A fitted model's guesses (not first-principles results):

Within ML-r2SCAN meta-GGA, Hf2SiGe2Se6O4 (space group P2_1/c) is found to have an ε∞ of 5.54.
Within ML-r2SCAN+rVV10, the (211) surface of GdAgSe2 (space group I41md) is found to have a specific surface energy of 0.66 J/m².
Within ML-r2SCAN+rVV10, P4_2/nmc ZrO2(101)/I4_1/a ZrGeO4(001) (remark: this method failed a lab check) is found to have an interfacial work of separation of 2.45 J/m².
Within ML-r2SCAN meta-GGA, GaSmSrSiO6 (space group R3) (remark: 4f levels left out) is found to have a predicted E_gap of 4.87 eV.